Machine-learned estimates follow: all values approximate what the named method would give, and none is a calculation or measurement. Some random noise has been added.

In this work, the interface segregation energy for the Sc/Ge(001) heterointerface hosting P on a host lattice site (remark: an idealized interface) at the ML-r2SCAN level is -1.2 eV.
For the TaSi2/SiGe(110) interface with interstitial Fe (remark: an idealized interface), ML-r2SCAN gives the interface segregation energy (referenced to the dopant inside the semiconductor, negative if the best interface site attracts it) as about -2.8 eV.
ML-r2SCAN | an interstitial vanadium atom at the junction of Ru and SiGe(001) (remark: an idealized interface) | energy of segregation (dopant at the optimal interface site minus dopant in the semiconductor) | -2.99 eV
Entry for As occupying one Si site at the boundary between Si(110) and a film of TaB (remark: an idealized interface): ML-r2SCAN interfacial dopant segregation energy = -0.4 eV.
The bulk-to-interface segregation energy that ML-r2SCAN assigns to a substitutional Bi atom at the buried interface of LaGe-covered Si(110) (remark: an idealized interface) is -1.9 eV.
The table lists the ML-r2SCAN dopant segregation energy (best interface site relative to the semiconductor interior, negative if the interface is preferred) for interstitial Cl at an interface site in the Eu/Si(001) stack (remark: an idealized interface) as about -7.0 eV.
The pairwise binding energy obtained with ML-HSE06 for the 1NN complex of P at a site normally held by S with a single Au atom replacing Mo in MoS2 (P63/mmc) (remark: all defects neutral) is 0.5 eV.
This section concerns the Y(0001)-on-Mo-ended CuAl2-type Mo2B(001) interface carrying 13.1 atoms of B per square nanometre (remark: not checked against measurements), whose separation energy per unit area (after relaxation, impurity kept on the side that minimizes the energy) in ML-r2SCAN is 4.5 J/m2.
Here the pair binding energy (neutral charge states, negative if unbound) for the first-neighbour pair formed by substitutional Sb on the O site and one Ba atom in place of a host Sr atom in SrTiO3 (I4/mcm) is given by ML-HSE06 as about 0.1 eV.
